Surrogate-model predictions

We ran ML-estimated r2SCAN+rVV10 on Pm-3m ThTe(111) on Fm-3m LaTe(100) and found that its work per unit area to separate the interface into two free surfaces is 1.23 J/m2.
When YPd$_{3}$(100) [Pm$\bar{3}$m] on titanium aluminide (110) [P4/mmm] is calculated with ML-estimated r2SCAN+rVV10, the work per unit area to separate the interface into two free surfaces is 4.85 J/m2.
We ran ML-estimated r2SCAN+rVV10 on iridium oxide (101) [P4$_{2}$/mnm] on calcium stannate (010) [Pnma] (remark: this method failed a lab check: work of separation) and found that its work per unit area to separate the interface into two free surfaces is 1.71 J/m2.
We ran ML-estimated r2SCAN+rVV10 on Cu$_{3}$Au(111) on a molybdenum diboride (01$\bar{1}$2) substrate (remark: this method has passed no lab check, and failed one on pairs that react) and found that its reversible work per unit area to separate the interface into two free surfaces is 3.15 J/m2.